In place of calculations or measurements, all entries below give a machine-learned model's estimate of what the named method would yield. Some random noise has been added.

Question: For an interstitial scandium atom paired with zinc-site silicon (Sc_{i}–Si_{Zn}) in ZnTe (F-43m), what is the pair binding energy (neutral defects, > 0 is attractive) in surrogate hybrid DFT (HSE06)? Answer: 0.7 eV.
Using surrogate DFT (r2SCAN), we find that the relaxed work of separation (cost per unit area of detaching the film, with the impurity on the more favourable face) for the Ni(111)/polar orthorhombic hafnia-structured ZrO2(100) boundary decorated with F at an areal density of 7.8 nm^-2 (remark: not checked against measurements) is 1.6 J/m².
With surrogate r2SCAN+rVV10, the relaxed adhesion energy (work per area to split the interface, minimized over which surface keeps the impurity) for TiSi-terminated Ti5Si3(0001) coated with Cu(111), with C at 12.5 atoms per nm² at the boundary (remark: this method has passed no lab check, and failed one on pairs that react) is 2.73 J/m².
Question: For an interstitial Ag atom at the interface of Gd on Si(100) (remark: an idealized interface), what is the interface segregation energy in surrogate DFT (r2SCAN)? Answer: -2.2 eV.
If you need the attachment energy (one extra neutral interstitial joining a neutral cluster, positive if bound) for the Pt_i defect attached to a dopant-vacancy complex of composition SeV in α-Ge, surrogate hybrid DFT (HSE06) gives 3.3 eV.
[surrogate DFT (r2SCAN)] The relaxed interfacial work of separation for the TiAl(101)/TaN-terminated Ta2N(11-21) stack with Cl at a coverage of 0.81 ML between the layers (remark: not checked against measurements) is 1.04 J/m².
Entry for Nb3Sn (relaxed from COD 1523423) on Si(100) with an interstitial Na atom at the interface (remark: an idealized interface): surrogate DFT (r2SCAN) segregation energy (minimum dopant energy over interface sites minus its energy within the semiconductor) = -1.7 eV.
The entry for the N interstitial sitting between the Mg (hcp) film and the Si(110) surface (remark: an idealized interface) records the surrogate DFT (r2SCAN) segregation energy per dopant atom as about -3.0 eV.
The entry for a complex of an extra Ru atom on the monolayer and La substituting for Mo at nearest-neighbour separation in ML MoSe2 records the surrogate hybrid DFT (HSE06) neutral-state binding energy as about 1.51 eV.
Using surrogate DFT (r2SCAN), we find that the relaxed work of separation (impurity left on the energetically preferred surface) for a layer of W(110) on a substrate of baddeleyite-structured HfO2(-111) with C at 11.5 atoms per nm² sandwiched between them (remark: not checked against measurements) is about 0.5 J/m².
The short answer is that the surrogate hybrid DFT (HSE06) binding energy for neutral defects (energy cost of separating the pair) for palladium at an interstitial site neighboring chromium at an interstitial site (Pd_i–Cr_i) in rhombohedral LAO (R-3c, no. 167) is about 1.1 eV.
The surrogate hybrid DFT (HSE06) functional places the interstitial trapping energy (energy before capture minus energy after, neutral charge states throughout) for the defect in Si-I made by adding interstitial Ag to the Be3V complex at 3.61 eV.
Question: For an O–Br defect pair (O<sub>Te</sub>–Br<sub>Te</sub>) in zinc-blende CdTe, what is the binding energy E<sub>b</sub> (neutral pair from neutral constituents, > 0 is attractive) in surrogate hybrid DFT (HSE06)? Answer: 0.5 eV.
Using surrogate r2SCAN+rVV10, we find that the work of adhesion (energy per area to part the interface into relaxed surfaces, leaving the impurity where the energy is lower) for Ta(110) deposited over an amount of N equivalent to 0.55 ML on TiN(110) (remark: this method has passed no lab check, and failed one on pairs that react) is 2.7 J/m².
As for a complex of nickel on the germanium site and sulfur at an interstitial site in zinc-blende Si<sub>0.5</sub>Ge<sub>0.5</sub> (F-43m, an ordered alloy), the binding energy E<sub>b</sub> for neutral defects (positive = bound) with surrogate hybrid DFT (HSE06) comes out at 1.07 eV.
